Estimated by a model fitted to DFT

ML-predicted HSE06 predicts that a complex of B at a site normally held by Zn and Sn substituting for Zn at nearest-neighbour separation in zincite (ZnO) (remark: shallow levels aren't counted) has a +3/+1 level below the conduction band minimum of 0.63 eV.
ML-HSE06 predicts that substitutional zinc on the gallium sublattice next to interstitial nickel in β-Ga2O3 (remark: shallow levels aren't counted) has an energy of the 0/-1 transition below the conduction band bottom of 0.47 eV.
surrogate HSE06 gives C on Zr's site next to a vacancy of O in zircon (ZrSiO4) (remark: shallow levels aren't counted) a transition level below conduction band (-1/-2) of 1.8 eV.
ML-estimated HSE06 predicts that the nearest-neighbour configuration of a single Cu interstitial and a single Mn atom replacing Al in α-Al2O3 (remark: shallow levels aren't counted) has a ε(-2/-3) measured down from the conduction band edge of 0.02 eV.
ML-predicted HSE06 predicts that the Br_Ge-Ga_Ge complex in diamond-cubic Ge (remark: shallow levels aren't counted) has a E_C − ε(+2/+1) of 0.36 eV.
surrogate HSE06 predicts that a complex of Y at an In site and interstitial Mn in InGaZnO4 in P2/m (an ordered alloy) (remark: shallow levels aren't counted) has a CBM-referenced depth of ε(+1/0) of 0.22 eV.
estimated HSE06 predicts that a nearest-neighbor pair of a Ca_In substitution and an Al atom occupying an In site in bixbyite In2O3 (remark: shallow levels aren't counted) has a 0/-1 level below the conduction band minimum of 1.61 eV.